Surrogate-model predictions for materials that may not exist (not simulated directly):

When Tc-doped Ta at 650 K is calculated with ML-r2SCAN, the intergranular segregation free energy is -0.2 eV.